Estimates from a network trained on simulations for materials that may not exist (not first-principles results)

ML-DFT (r2SCAN) predicts that monoclinic YNi3ZnAl (space group P2/m) has a net moment of 0.000 μB/atom.

ML-DFT (r2SCAN) predicts that tetragonal Zr2Ta3AlMo5Au (space group I4/mmm) has a reflectance (550 nm) of 56.4 %.

ML-DFT (r2SCAN) gives Ag2SrTiS4 (space group I-4) an electronic polarisability of 30.5 Å³ per formula unit.

ML-DFT (r2SCAN) gives Tb5PdAg2 (space group Pbam) a density of 9.08 g/cm³.